Estimates, from a fitted model

# ML-estimated band gap [electron volts]; ML-estimated bulk modulus [GPa]; ML-estimated ε_∞; ML-estimated Debye temperature [kelvins]; ML-estimated thermal conductivity κ [W/(m K)]
Ga2BiTe0.5S3.5 | 1.68 30.9 7.7 220 1.06
CdRb2Ge3Se8 | 2.24 19.3 5.3 160 0.60
Sr1.664Ba0.1H2.529I | 3.20 29.4 4.33 250 1.65
Mo0.995Bi0.005O3 | 2.95 48.5 5.6 410 6.0
Na4MgMn2S6 | 2.24 37.9 4.37 300 1.40
Pr3Li3RbBS8 | 2.78 47.0 5.1 280 0.98
Sr3CoSi0.06Ge1.94O8 | 3.16 97 3.20 380 2.00
Mg0.98Zn0.02Cd4Te5 | 1.83 39.9 6.7 160 1.90
Sr2.98Eu0.02Al2O6 [Pa-3] | 6.01 116 3.09 470 2.42
SmHBr0.97F0.03 | 1.52 32.4 5.3 220 1.71
ZnSr2TeS6 | 2.24 43.0 5.8 260 0.88
CuCr0.49In0.51Te2 | 0.68 43.8 11.1 180 2.15
Cu1.87Ag0.13ZnSnSe4 | 1.00 60 8.8 240 2.67
CsAl5S8 | 4.00 26.5 4.19 290 1.63
Al3CsTe5 | 2.40 16.2 5.6 150 0.97
SnMgP2 | 1.92 63 7.9 350 7.8
Y3MgInS7 | 2.70 71 5.7 310 1.49
GaBe6N5 | 4.51 198 4.44 1100 18.3
HgRbSbS3 | 2.20 20.2 5.9 150 0.52
Hf3Y4K6Te3O24 | 3.93 127 3.47 490 2.19
In1.68Ag0.32Se2.5 | 1.17 33.5 7.1 180 1.58
Tm2HfO5 | 5.36 151 3.70 400 4.44
Te4InHBi2Br2 | 0.81 22.5 10.6 130 0.475
Nd3AsS5Br1.34Cl0.66 | 2.51 47.6 5.8 250 0.81
Al0.26In0.74N | 1.84 149 5.8 460 23.0
CaIr2Rh2O8 | 0.66 206 8.9 380 4.70
ErInTe3 | 0.96 27.7 8.7 160 0.89
RbLaGeS4 | 3.44 24.0 4.78 210 1.05
Nb3Ta2Ca6RbO19 | 3.98 123 4.11 470 1.46
Cs2AgBiBr1.7I4.3 | 2.00 19.5 5.4 120 0.275
Sr0.97Sm0.03SnS3 | 1.68 58 6.8 280 0.89
ZrTl2Se3 | 0.77 29.5 10.4 160 0.62